Surrogate-model predictions

formula	theory	remark	W_sep [J/m2]
Fm-3m PrN(100) on Pnna GeAsSe(001)	estimated r2SCAN+rVV10	-	0.5
Pm-3m HfRu(110) on Fm-3m Na2Se(111)	estimated r2SCAN+rVV10	this method failed a lab check: work of separation	0.66
Ca(110)/Co2B(110)	estimated r2SCAN+rVV10	-	3.35
Fm-3m La(100) on Pm-3n V3Sn(100)	estimated r2SCAN+rVV10	-	2.59